CaScGa₃O₇ in P2₁/c, monoclinic was studied in ML-r²SCAN, where its r2SCAN electronic dielectric constant equals 3.43.

Within ML-HSE06, on the structure from r²SCAN+rVV10, Na₆Hf₂O₇ in P1̄, triclinic is found to have an optical dielectric constant ε∞ calculated with HSE06 of 2.96.